Q: What does an ML model of the study of adsorption in HSE06 (starting from r2SCAN's structures) give for the (001) scandium orthovanadate surface (space group P2/c, no. 13)?
A: The hybrid-DFT (HSE06) adsorption energy for *H is -0.95 eV.

Q: What does ML-HSE06 give for a rhodium interstitial defect in yttrium cyanamide (space group C2/m, no. 12) (remark: further charges may be stable)?
A: The trap level Et − Ev (+1/0) is 2.02 eV.